Calculated results with some random noise added

carbon (C) (#227), P–C defect pair (P_C–C_i) | approximate HSE06 hybrid DFT | E_bind (P_C• + C_i• ⇌ (P_C–C_i)••, > 0 is attractive) -0.16 eV
c-boron nitride, Si–vacancy defect pair (SiB–VN) | approximate HSE06 hybrid DFT | (+/2+) charge transition level above the VBM 3.11 eV
monoclinic gallium oxide, vacancy–H defect pair (V_Ga–H_i) | approximate HSE06 hybrid DFT (remark: the host may rearrange around v_Ga–H_i(+1); v_Ga–H_i can rearrange into a lower defect; v_Ga can rearrange into a lower defect) | E_bind (V_Ga× + H_i• ⇌ (V_Ga–H_i)•, > 0 is attractive) 1.7 eV
ferroelectric orthorhombic hafnium oxide, Mg–N defect pair (MgHf–NO) | approximate HSE06 hybrid DFT (remark: the host may rearrange around Mg_Hf–N_O(0)) | (0/2+) charge transition level above the VBM 2.5 eV
gallium antimonide (GaSb), gallium–antimony divacancy (VGa–VSb) | approximate HSE06 hybrid DFT (remark: v_Sb can rearrange into a lower defect) | E_bind (V_Ga′′′ + V_Sb• ⇌ (V_Ga–V_Sb)′′, > 0 is attractive) 1.81 eV
4H-silicon carbide, Cl–P defect pair (ClC–PSi) | approximate HSE06 hybrid DFT | (2+/3+) charge transition level above the VBM 0.36 eV
rhombohedral lanthanum aluminate, diffusion of interstitial Zn, q = +2 | approximate r2SCAN meta-GGA | barrier to long-range migration in three dimensions 0.77 eV
wurtzite AlN (P63mc), Ca on Al's site next to Zn on Al's site | approximate HSE06 hybrid DFT | E_bind (neutral defects, > 0 is attractive) 0.36 eV
zinc selenide (ZnSe), H interstitial defect (H_i) | approximate HSE06 hybrid DFT | (-/+) charge transition level above the VBM 1.99 eV
wurtzite ZnO (P63mc), Cu on Zn's site next to In on Zn's site | approximate HSE06 hybrid DFT | E_bind (neutral defects, > 0 is attractive) -0.05 eV
corundum (alumina), Ga–Ge defect pair (GaAl–GeAl) | approximate HSE06 hybrid DFT | E_bind (Ga_Al× + Ge_Al′ ⇌ (Ga_Al–Ge_Al)′, > 0 is attractive) -0.1 eV
tungstenite (tungsten disulfide) (#194), Cl–vacancy defect pair (ClS–VW) | approximate HSE06 hybrid DFT | E_bind (Cl_S• + V_W′′ ⇌ (Cl_S–V_W)′, > 0 is attractive) 2.29 eV
ZrSiO4 (I41/amd), Mo migration by the interstitial mechanism, zircon-type, charge +6 | approximate r2SCAN meta-GGA | migration barrier along [0 0 1] 1.42 eV
AlAs (F-43m), In migration by the interstitial mechanism, zinc-blende, charge +1 | approximate r2SCAN meta-GGA | barrier to long-range migration in three dimensions 0.92 eV
Si2N2O (Cmc21), Al on Si's site | approximate HSE06 hybrid DFT | (0/+) charge transition level above the VBM 0.19 eV
zincblende Si0.5Ge0.5, F–O defect pair (F_i–O_i), alloy in an ordered configuration | approximate HSE06 hybrid DFT | (-/+) charge transition level above the VBM 0.63 eV
ordered Hf0.5Zr0.5O2 (#7), Sc–Ta defect pair (ScHf–TaHf), alloy in an ordered configuration | approximate HSE06 hybrid DFT (remark: the host may rearrange around Sc_Hf(+1)) | E_bind (Fermi level at the host's own trapped hole's level, > 0 is attractive) 0.34 eV
beta-silicon nitride (#176), Hf–vacancy defect pair (HfSi–VN) | approximate HSE06 hybrid DFT | E_bind (Hf_Si× + V_N• ⇌ (Hf_Si–V_N)•, > 0 is attractive) 1.51 eV
Cu2O (Pn-3m), Mg on Cu's site next to Zn on Cu's site | approximate HSE06 hybrid DFT | E_bind (p-type limit, EF = Ev, > 0 is attractive) -0.16 eV
silicon (Si), Pt–H defect pair (Pt_Si–H_i) | approximate HSE06 hybrid DFT | E_bind (Pt_Si× + H_i′ ⇌ (Pt_Si–H_i)′, > 0 is attractive) 2.13 eV
baddeleyite (zirconia), F–F defect pair (FO–FO) | approximate HSE06 hybrid DFT | E_bind (F_O• + F_O• ⇌ (F_O–F_O)••, > 0 is attractive) -0.14 eV
InGaZnO4 (P2/m), F on O's site next to N on O's site, an ordered alloy | approximate HSE06 hybrid DFT | (+/3+) charge transition level above the VBM 0.06 eV
bixbyite indium oxide, diffusion of interstitial Pd, q = +2, unpaired electrons: 2 | approximate r2SCAN meta-GGA (remark: The lowest form's or the saddle's largest moves, in the smaller cell and then in HSE06, add up to over 0.8 Å, so HSE06's value is less sure; If the spin changes on the way, to 0 unpaired electrons, the barrier in r2SCAN could be as low as 1.35 eV; If the spin changes on the way, to 0 unpaired electrons, the barrier in HSE06 could be as low as 1.25 eV) | barrier to long-range migration in three dimensions 1.9 eV
zinc-blende GaAs (F-43m), S on As's site next to S on As's site | approximate HSE06 hybrid DFT (remark: the host may rearrange around S_As–S_As(0)) | E_bind (S_As• + S_As• + 2 e⁻ ⇌ (S_As–S_As)×, > 0 is attractive) 0.33 eV
zinc-blende CdTe (F-43m), Na on Cd's site next to Na on Cd's site | approximate HSE06 hybrid DFT (remark: a lower state of Na_Cd–Na_Cd(0) may be missing) | E_bind (p-type limit, EF = Ev, > 0 is attractive) 1.04 eV
anatase (titanium dioxide), Al–Nb defect pair (AlTi–NbTi) | approximate HSE06 hybrid DFT (remark: the host may rearrange around Al_Ti–Nb_Ti(+2); the host may rearrange around Al_Ti(+1)) | E_bind (Al_Ti• + Nb_Ti• ⇌ (Al_Ti–Nb_Ti)••, > 0 is attractive) 0.28 eV
bulk 2H-molybdenum disulfide, diffusion of interstitial In, q = +1 | approximate r2SCAN meta-GGA (remark: r2SCAN's barrier changed by -0.25 eV from the smaller supercell to the larger, so it may not be converged in the cell's size) | Em in the (0 0 1) plane 1.74 eV
Y2O3 (Ia-3), Si migration by the vacancy mechanism, bixbyite, on Y's site, paired with a vacancy of Y, charge -2 | approximate HSE06 hybrid DFT | barrier to long-range migration in three dimensions 3.28 eV
ZnTe (F-43m), Cu migration by the interstitial mechanism, zinc-blende, charge +1 | approximate r2SCAN meta-GGA | barrier to long-range migration in three dimensions 0.19 eV
gallium phosphide (GaP), migration of the As_P–V_P pair, q = -1 | approximate r2SCAN meta-GGA | barrier to long-range migration in three dimensions 2.9 eV